Surrogate-model predictions for known or invented materials (not simulated directly):

At the ML-DFT-r2SCAN level, largely disordered Al₃Ir/amorphous Al₂O₃, with 4.5 interfacial O atoms per nm² (remark: a learned potential made the glass; this method failed a lab check) shows an EWF of 3.58 eV.
At the ML-r2SCAN+rVV10 level, amorphous Te₀.₆₅Mg₀.₂₂Ge₀.₁₃ (remark: a learned potential made the glass) shows a volumetric mass density of 5.05 g/cm³.
According to ML-r2SCAN+rVV10, amorphous Zn₀.₄₈W₀.₄₅Sn₀.₀₇Ox (remark: a learned potential made the glass) has a modulus of elasticity of 55 GPa.
At the ML-DFT-r2SCAN level, Al and Sr on each other's sites in SrAl4 (space group I4/mmm) (charge: 0) shows a formation energy of a close antisite pair of 3.79 eV.
According to an ML model of a dielectric-dependent hybrid + spin-orbit coupling, Sr₀.₅Pb₀.₅Hf₀.₂₅Sn₀.₇₅O₃/La₀.₅Bi₀.₅LuO₃ grown on KTaO₃(001) (remark: this method failed a lab check) has an Ec(La₀.₅Bi₀.₅LuO₃) - Ec(Sr₀.₅Pb₀.₅Hf₀.₂₅Sn₀.₇₅O₃) of 0.39 eV.
According to ML-DFT-r2SCAN, Ba₂La₃Y₄Sc₃ (space group P2/m, No. 10) has a plasma energy ħω_p of 1.67 eV.
According to ML-r2SCAN+rVV10, NiSe₂ (nickel diselenide) (space group Pa-3, No. 205) has a G of 54 GPa.
According to ML-DFT-r2SCAN, a NiGe contact on GaP(110) has an energy per unit interface area of 1.12 J/m2.